Learned estimates of DFT results for real and hypothetical materials.

Compound, Symmetry, Case, Method, Remark, Result
MnPd3Cu4, Pmm2, (120) surface, ML-r2SCAN, -, work function Φ 4.63 eV
Tl2PdAs2Se6, No. 147, As on the Tl site (As_Tl), ML-r2SCAN with HSE06 band edges, further charges may be stable, E(0/-) - E_VBM 0.77 eV
R-3m NaN3(01-12) on C2/c BiVO4(010), -, -, ML-r2SCAN+rVV10 with HSE06 band edges, -, valence band step from BiVO4 to NaN3 0.65 eV
NaAgMnBr4, No. 11, -, ML-r2SCAN+U+rVV10, -, formation energy per atom -1.12 eV atom⁻¹
ZnNiTiO4, No. 91, -, ML-r2SCAN, -, r2SCAN electronic dielectric constant 5.16
MoOs3, Pm-3m, -, ML-HSE06, -, predicted band-gap energy 0.00 eV
2L-Pt2GaTe3, -, -, ML-r2SCAN+rVV10, this method failed a lab check, energy per unit area required to separate the layers 0.543 J/m^2
Mo3Sn on amorphous ZrO2, -, -, ML-r2SCAN, a learned potential made the glass, W_sep (unrelaxed) 1.05 J/m^2
Mg2ScSbO6, No. 12, -, ML-r2SCAN, -, bulk modulus 155 GPa
Au5Al3, Cmmm, "Al and Au on each other's sites, charge: 0", ML-r2SCAN, -, energy cost of swapping two nearby atoms 0.37 eV
La5Si3 deposited on InP (001), -, -, ML-r2SCAN with HSE06 band edges, this method failed a lab check, electron Schottky barrier 0.06 eV
ZnS0.5625Te0.4375/Si0.6875Ge0.3125 on GaAs(110), -, -, ML-HSE06+SOC, this method failed a lab check, valence band step from Si0.6875Ge0.3125 to ZnS0.5625Te0.4375 -0.71 eV
MnRu gate electrode on a-Al2O3, -, -, ML-r2SCAN, a learned potential made the glass, W_sep (unrelaxed) 1.65 J/m^2
CaZn2Ga2P4, No. 2, -, ML-r2SCAN, -, "average lattice thermal conductivity κL at 300 K without isotope scattering (Boltzmann transport equation, r2SCAN) 3.6 W/(m·K)"
cubic KZnF3 (100) on cubic AlAs (110), -, -, ML-r2SCAN+rVV10, this method failed a lab check, work per unit area to separate the interface into two free surfaces 1.07 J/m^2
As2Te3(0001), No. 166, -, ML-r2SCAN, -, ionization potential 5.02 eV